Machine-learned estimates follow: all values approximate what the named method would give, and none is a calculation or measurement. Some random noise has been added.

We consider Be occupying one Ge site next to one Al atom in place of a host Si atom in SiGe, ordered as zinc blende (the real alloy is random), for which the ML-HSE06 binding energy (separated minus paired, all defects neutral) is 0.1 eV.
For reference, the ML-HSE06 incremental binding energy (separate cluster and interstitial minus the combined complex, all neutral) for a vacancy decorated with four Si on adjacent substitutional sites in Ge with Na at an interstitial site attached is about 1.07 eV.
For one Au atom in place of a host Ge atom adjacent to substitutional F on the Ge site in SiGe, ordered as zinc blende (the real alloy is random), the binding energy (cost of moving the two defects far apart, all species neutral) at the ML-HSE06 level of theory is about 1.57 eV.
The predicted pair binding energy for the Br_Si substitutional defect and W at a site normally held by Si side by side in SiGe, ordered as zinc blende (the real alloy is random) (remark: all defects neutral), using ML-HSE06, is about 1.9 eV.
With ML-HSE06, the binding energy (separated minus paired, all defects neutral) for the first-neighbour pair formed by S substituting for Ge and Sr at a site normally held by Si in SiGe (F-43m) is 3.11 eV.
